# A fitted model's guesses for known or invented materials (not first-principles results)

We ran ML-r²SCAN+rVV10 on amorphous Al52Fe31W17 oxide (remark: a learned potential made the glass) and found that its Young's modulus is 100 GPa. When a-As13Ge57Sb14Te16 is calculated with ML-r²SCAN+rVV10 (remark: a learned potential made the glass), the Young's modulus is 46.8 GPa.